BeCd9Te2Se8 (Imm2) | ML-r²SCAN+rVV10 | G: 16.1 GPa
YTiCSb (No. 186) | ML-r2SCAN meta-GGA | G: 51 GPa
TaSr7Ni8As8 (No. 25) | ML-r2SCAN meta-GGA | G: 38.7 GPa
Ti5Fe (P4/mmm) | ML-r2SCAN meta-GGA | G: 57 GPa
Tl2Cd12Sb8I3Br3 (No. 11) | ML-r²SCAN+rVV10 | G: 10.2 GPa
Cs2Ti3In3Ag2Pd3 (No. 33) | ML-r2SCAN meta-GGA | G: 14.0 GPa
β-Na2ThF6 | ML-r2SCAN meta-GGA | G: 25.4 GPa
Fr2Pt3Te4 (No. 69) | ML-r²SCAN+rVV10 | G: 9.4 GPa
CaVO3 (No. 62) | ML-r2SCAN meta-GGA | G: 104 GPa
Cu3Mn3Se8 (R-3m) | ML-r²SCAN+rVV10 | G: 22.7 GPa
Th3TeIrS (No. 12) | ML-r2SCAN meta-GGA | G: 35.6 GPa
Mg3Rh3Bi (No. 166) | ML-r2SCAN meta-GGA | G: 50 GPa
ScAsSe4 (No. 12) | ML-r²SCAN+rVV10 | G: 14.9 GPa
KMg2ScS4 (No. 164) | ML-r²SCAN+D4 | G: 33.9 GPa
Ba8PdGe2 (No. 12) | ML-r²SCAN+rVV10 | G: 8.3 GPa
HfNi15 (No. 194) | ML-r2SCAN meta-GGA | G: 89 GPa
Ti3VC3N (No. 47) | ML-r2SCAN meta-GGA | G: 215 GPa
Cd4SiS4Cl4 (No. 40) | ML-r²SCAN+rVV10 | G: 12.4 GPa
GePdAgIn (No. 216) | ML-r2SCAN meta-GGA | G: 13.9 GPa
AgSiS (No. 166) | ML-r²SCAN+D4 | G: 20.7 GPa
Th2Cu4Ge11Au5 (No. 160) | ML-r2SCAN meta-GGA | G: 35.8 GPa
Y12CoGe3Sb2Te6 (No. 10) | ML-r2SCAN meta-GGA | G: 39.8 GPa
Ti4PoTe3Os4 (No. 216) | ML-r2SCAN meta-GGA | G: 65 GPa
Ti2RhCd5 (No. 166) | ML-r2SCAN meta-GGA | G: 30.4 GPa